Values estimated by a neural network for known or invented materials.

Ti$_2$Ge$_4$O$_{10}$(O$_2$) [P-1] (for T = 300 K) was studied in ML-r2SCAN+rVV10, where its lattice thermal conductivity κ$_l$ in the c direction equals 4.6 W/(m K).